Predictions of a model fitted to DFT for real and hypothetical materials (not simulated directly)

| Crystal | Symmetry | System | Method | Remark | Result |
|---|---|---|---|---|---|
| AgCsGa2Se4 | I-4 | neutral cesium vacancy (VCs), μ_Cs at the Cs-rich limit | ML-r²SCAN | - | ΔE_f 3.4 eV |
| Fe16Ni68P16 glass | - | - | ML-r²SCAN | a learned potential made the glass | density 8.1 g cm⁻³ |